Machine-learning estimates, not calculations

| Formula | Functional | Remark | Result |
|---|---|---|---|
| film of Ni2Si (001) [Pnma] on HfS2 (0001) [P-3m1] | estimated r2SCAN+rVV10 | this method failed a lab check: work of separation | work of separation (WoS) 0.94 J/m² |
| P213 RhSi(100) on P42/ncm AuI(001) | estimated r2SCAN+rVV10 | this method failed a lab check: work of separation | work of separation (WoS) 0.49 J/m² |
| film of TiW (110) [Fd-3m] [bcc (110)] on AgInO2 (01-12) [R-3m] | estimated r2SCAN+rVV10 | this method failed a lab check: work of separation | work of separation (WoS) 3.23 J/m² |
| film of Ho (0001) [P63/mmc] on Cr3Si (110) [Pm-3n] | estimated r2SCAN+rVV10 | - | work of separation (WoS) 4.14 J/m² |
| film of Ti8C5 (0001) [R-3m] on LaH2 (111) [Fm-3m] | estimated r2SCAN+rVV10 | - | work of separation (WoS) 2.7 J/m² |
| CuPd(110) on NiSi2(111) (fluorite structure) | estimated r2SCAN+rVV10 | this method has passed no lab check, and failed one on pairs that react | interfacial cleavage energy 3.5 J/m² |
| film of Pt3Ge (211) [I4/mcm] on VTc (110) [Pm-3m] | estimated r2SCAN+rVV10 | - | work of separation (WoS) 4.58 J/m² |
| film of TiSi2 (001) [Cmcm] on TiRu (100) [Pm-3m] | estimated r2SCAN+rVV10 | - | work of separation (WoS) 4.54 J/m² |
| film of LaH2 (111) [Fm-3m] on BaCu2Se2 (101) [Pnma] | estimated r2SCAN+rVV10 | this method failed a lab check: work of separation | work of separation (WoS) 1.42 J/m² |
| film of ZnO (10-10) [P63mc] on InF3 (01-12) [R-3c] | estimated r2SCAN+rVV10 | - | work of separation (WoS) 0.87 J/m² |
| film of HfC (100) [Fm-3m] on InGaAs2 (112) [P-4m2] [zincblende (110)] | estimated r2SCAN+rVV10 | this method failed a lab check: work of separation | work of separation (WoS) 1.05 J/m² |
| P-6m2 TaN(11-20) on P6/mmm YSi2(10-11) | estimated r2SCAN+rVV10 | - | work of separation (WoS) 2.68 J/m² |
| F-43m BAs(100) on Fm-3m RbCl(110) | estimated r2SCAN+rVV10 | - | work of separation (WoS) 0.31 J/m² |
| Pmmn Ag3Sn(100) on P-3c1 Mg4Nb2O9(0001) | estimated r2SCAN+rVV10 | this method failed a lab check: work of separation | work of separation (WoS) 0.65 J/m² |
| film of Nb5Te4 (100) [I4/m] on B (01-12) [R-3m] | estimated r2SCAN+rVV10 | this method failed a lab check: work of separation | work of separation (WoS) 1.99 J/m² |
| film of Zr5Si3 (10-10) [P63/mcm] on ErAs (100) [Fm-3m] | estimated r2SCAN+rVV10 | - | work of separation (WoS) 2.3 J/m² |
| film of NbGa3 (001) [I4/mmm] on V3Ge (110) [Pm-3n] | estimated r2SCAN+rVV10 | - | work of separation (WoS) 4.18 J/m² |
| film of TiC (100) [Fm-3m] on Rb2SnCl6 (100) [Fm-3m] | estimated r2SCAN+rVV10 | this method failed a lab check: work of separation | work of separation (WoS) 0.23 J/m² |
| film of RuO2 (100) [P42/mnm] on Nb (110) [Im-3m] | estimated r2SCAN+rVV10 | - | work of separation (WoS) 4.91 J/m² |
| film of Ca4Al6O13 (100) [I-43m] on ZnCl2 (010) [Pna21] | estimated r2SCAN+rVV10 | - | work of separation (WoS) 0.78 J/m² |
| film of ZnSe (111)B [F-43m] on MgBr2 (0001) [P-3m1] | estimated r2SCAN+rVV10 | - | work of separation (WoS) 0.28 J/m² |
| film of TaS2 (0001) [P63/mmc] on YCu5 (0001) [P6/mmm] | estimated r2SCAN+rVV10 | - | work of separation (WoS) 2.22 J/m² |
| Li3PO4 (010) covered by La (001) | estimated r2SCAN+rVV10 | this method failed a lab check: a work of adhesion's change between two substrates | interfacial cleavage energy 0.6 J/m² |
| I4/mcm Nb5Ge3(110) on Fm-3m YH2(110) | estimated r2SCAN+rVV10 | - | work of separation (WoS) 2.26 J/m² |
| film of Mo (100) [Im-3m] on Ti5Si4 (001) [P41212] | estimated r2SCAN+rVV10 | - | work of separation (WoS) 4.97 J/m² |
| film of LaPb3 (111) [Pm-3m] on MoP (0001) [P-6m2] | estimated r2SCAN+rVV10 | - | work of separation (WoS) 2.83 J/m² |
| film of CaSe (100) [Fm-3m] on CdSnAs2 (100) [I-42d] | estimated r2SCAN+rVV10 | - | work of separation (WoS) 0.33 J/m² |
| film of YSi (111) [Cmcm] on Al (100) [Fm-3m] | estimated r2SCAN+rVV10 | - | work of separation (WoS) 1.93 J/m² |
| film of SrTl (110) [Pm-3m] on Cd (0001) [P63/mmc] | estimated r2SCAN+rVV10 | - | work of separation (WoS) 1.22 J/m² |
| film of Ni3Ge (111) [Pm-3m] on RbPrSe2 (0001) [R-3m] | estimated r2SCAN+rVV10 | this method failed a lab check: work of separation | work of separation (WoS) 0.5 J/m² |
| film of TaRu (111) [P4/mmm] on ScSi (010) [Cmcm] | estimated r2SCAN+rVV10 | - | work of separation (WoS) 3.72 J/m² |
| film of Ni2Si (001) [Pnma] on Pt2Ge (10-10) [P-62m] | estimated r2SCAN+rVV10 | - | work of separation (WoS) 3.54 J/m² |